According to ML-r2SCAN, the (110) surface of TlEuAsS4 [Ama2] (from the bulk band edges) has an ionization potential of 4.41 eV.

At the ML-r2SCAN+U level, a triclinic CeP5O14(211) slab (from the bulk band edges) shows an ionization potential of 7.06 eV.

According to ML-r2SCAN, the (011) surface of PaNbO5 [P2221] (from the bulk band edges) has an ionization potential of 7.49 eV.

At the ML-r2SCAN level, a MgTi10ZnO22(110) slab [Cmc2_1] (from the bulk band edges) shows an ionization potential of 7.14 eV.

According to ML-r2SCAN, an AgZnPO4(010) slab [Cmcm] (from the bulk band edges) has an ionization potential of 6.92 eV.

According to ML-r2SCAN, a RbPd(SO4)2(60-1) slab [C2/m] (from the bulk band edges) has an ionization potential of 7.45 eV.

According to ML-r2SCAN, a SrSnO3(11-20) slab [R3m] (from the bulk band edges) has an ionization potential of 6.89 eV.

At the ML-r2SCAN+rVV10 level, an ordered Ga0.5Al0.5As(010) slab [Pmc2_1] (from the bulk band edges) shows an ionization potential of 5.27 eV.

At the ML-HSE06 level, the (2-11) surface of Zn4Ga2Fe4O13 [P-1] (from the bulk band edges) shows an ionization potential of 7.20 eV.

According to ML-HSE06, the (11-2) surface of Sr2Ca(BO3)2 [C2/m] (from the bulk band edges) has an ionization potential of 5.99 eV.

At the ML-HSE06 level, the (001) surface of KSr3As2H2O8 [Pnma] (from the bulk band edges) shows an ionization potential of 5.07 eV.

At the ML-r2SCAN level, an Al2TiO5(210) slab [Pnma] (from the bulk band edges) shows an ionization potential of 7.71 eV.

According to ML-r2SCAN+rVV10, an InGa2Sb3(11-20) slab [P-6m2] (from the bulk band edges) has an ionization potential of 4.54 eV.

According to ML-HSE06, a RbBaF3(210) slab [Pm-3m] (from the bulk band edges) has an ionization potential of 7.17 eV.

At the ML-r2SCAN level, the (101) surface of YPO4 [I41/a] (from the bulk band edges) shows an ionization potential of 6.20 eV.

At the ML-r2SCAN level, the (110) surface of Ba2InTaO6 [Fm-3m] (from the bulk band edges) shows an ionization potential of 6.35 eV.

At the ML-r2SCAN+U level, a MoSi2O6(11-1) slab [C2/c] (from the bulk band edges) shows an ionization potential of 6.99 eV.

According to ML-r2SCAN, a CdLa2GeO6(111) slab [P2_1/c] (from the bulk band edges) has an ionization potential of 6.13 eV.

According to ML-r2SCAN+rVV10, the (001) surface of Ba2SnAs2 [P21/c] (from the bulk band edges) has an ionization potential of 3.27 eV.

At the ML-HSE06 level, a Bi2TeS2(11-20) slab [P321] (from the bulk band edges) shows an ionization potential of 5.45 eV.

At the ML-HSE06 level, a cotunnite-type CaF2(011) slab (from the bulk band edges) shows an ionization potential of 9.79 eV.

At the ML-HSE06 level, a SrCa2Sb2(10-12) slab [P-3m1] (from the bulk band edges) shows an ionization potential of 3.97 eV.

According to ML-r2SCAN+rVV10, a SiS2(110) slab [Ibam] (from the bulk band edges) has an ionization potential of 6.38 eV.

According to ML-r2SCAN, a ScTa3O9(10-1) slab [C2/c] (from the bulk band edges) has an ionization potential of 8.43 eV.

At the ML-r2SCAN level, a Ca2RhPO6(10-1) slab [P2_1/c] (from the bulk band edges) shows an ionization potential of 5.04 eV.

At the ML-HSE06 level, a GaNb3O9(210) slab [Pmc2_1] (from the bulk band edges) shows an ionization potential of 8.71 eV.

At the ML-r2SCAN+rVV10 level, an AgY2F12(11-1) slab [P-1] (from the bulk band edges) shows an ionization potential of 9.47 eV.

At the ML-r2SCAN level, the (010) surface of Ge4Al4O11 [Pm] (from the bulk band edges) shows an ionization potential of 6.51 eV.

According to ML-HSE06, an Ac3MnFeS7(11-22) slab [P6_3] (from the bulk band edges) has an ionization potential of 5.63 eV.

According to ML-r2SCAN, the (110) surface of AgAl3O5 [Pna21] (from the bulk band edges) has an ionization potential of 6.25 eV.

At the ML-HSE06 level, an AuHg2YS4(110) slab [I-42m] (from the bulk band edges) shows an ionization potential of 6.13 eV.

According to ML-r2SCAN, an YTa2O5N(311) slab [C2] (from the bulk band edges) has an ionization potential of 6.78 eV.